Estimated by a model fitted to DFT

beta-Ga2O3 (C2/m), hydrogen interstitial neighboring the chromium interstitial | surrogate HSE06 | binding energy (positive if they attract) (Cr_i(+1) + H_i(+1) → Cr_i–H_i(+2)) -0.23 eV
diamond-cubic C, vacancy-mediated silicon diffusion on the carbon sublattice, q=+2 | estimated r2SCAN | migration barrier 8.62 eV
GaAs, manganese interstitial neighboring a substitutional titanium impurity at the gallium site | surrogate HSE06 | binding energy (positive if they attract) (Ti_Ga(0) + Mn_i(+1) → Ti_Ga–Mn_i(+1)) 0.4 eV
AlN, substitutional silicon impurity at the aluminum site neighboring a substitutional iron impurity at the aluminum site | surrogate HSE06 | binding energy (positive if they attract) (Fe_Al(0) + Si_Al(+1) → Fe_Al–Si_Al(+1)) 0.04 eV
Si, vanadium diffusing interstitially, q=-1 | ML-estimated r2SCAN | migration barrier 1.38 eV
HfSiO4 (I41/amd), fluorine interstitial neighboring a substitutional boron impurity at the silicon site | surrogate HSE06 | binding energy (positive if they attract) (B_Si(-1) + F_i(-1) → B_Si–F_i(-2)) -0.41 eV
ordered Hf0.5Zr0.5O2 (Pc), substitutional yttrium impurity at the hafnium site neighboring a substitutional nitrogen impurity at the oxygen site, ordered alloy structure | surrogate HSE06 | binding energy (positive if they attract) (N_O(+4) + Y_Hf(-1) → N_O–Y_Hf(+3)) 0.8 eV
α-quartz SiO2, substitutional magnesium impurity at the silicon site neighboring a substitutional potassium impurity at the silicon site | ML-HSE06 (remark: shallow levels aren't counted) | transition level above valence band (-1/-2) 3.78 eV